Estimates, from a fitted model

Columns: ML-estimated heat conductivity [W m⁻¹ K⁻¹]; ML-estimated characteristic Debye temperature [K]
yttrium iodide Y5I8 (space group C2/m) 0.90 155
FeRbH4Br3O2 1.03 199
Mg3Ho4C3O15 3.22 486
rubidium indium telluride RbInTe2 0.94 141
Mn5Al2Co6 27.4 478
K2AsF7 1.50 227
strontium gallium iodide SrGaI2 0.73 149
erbium copper oxide Er2CuO4 6.2 373
cadmium aluminum telluride Cd2Al2Te5 1.18 171
silver scandium sulfide AgScS2 1.37 264
zinc barium fluoride Zn0.67Ba0.33F2 2.01 334
Mo2Al3Yb4RbO17 2.59 427
Gd-Pt-Cd compound Gd0.92Pt0.08Cd2 12.8 197
BaK2P4O10 1.51 316
YBrTe 2.17 175
CuFeNaP2O8 (space group P21/c) 3.10 490
GaBP2 56 599
AgAsGeO 3.09 204
rhodium titanium sulfide Rh0.402Ti0.268S2 3.97 333
In0.8Au0.2SeI 0.64 133
sodium zirconium sulfide NaZrS4 1.85 275
K2BaMo2O8 1.66 281
Li2SnH2S3 1.88 237
CsCu4Mo3 19.9 237